Approximate values from a learned model for known or invented materials

At the ML-PBE0 level, Lu2BiO3Br3 (No. 11) shows a density of 7.01 g/cm³. According to ML-DFT-r2SCAN, Sc5Rh6Sn (No. 65) has a density of 8.08 g/cm³. According to ML-r²SCAN+rVV10, La5SbTe3I (No. 107) has a density of 6.42 g/cm³. According to ML-DFT (LDA), Sr3Au3Al2 (No. 63) has a density of 7.62 g/cm³. At the ML-DFT-r2SCAN level, La3PRh2Sn3 (No. 189) shows a density of 7.78 g/cm³. At the ML-DFT-r2SCAN level, LaPdRhMg (P-3m1) shows a density of 7.35 g/cm³. According to ML-DFT-r2SCAN, K3(O2)2Si (No. 71) has a density of 2.42 g/cm³. According to ML-DFT-r2SCAN, Er2Si2Te2S5 (No. 48) has a density of 4.48 g/cm³. According to ML-r²SCAN+rVV10, La4Te2Cl3 (No. 164) has a density of 5.51 g/cm³. At the ML-r²SCAN+rVV10 level, BaZnSe2 (No. 84) shows a density of 5.20 g/cm³. At the ML-DFT-r2SCAN level, InGaPt2N4 (No. 194) shows a density of 11.1 g/cm³. At the ML-DFT-r2SCAN level, ThZr2W4N12 (No. 146) shows a density of 8.91 g/cm³.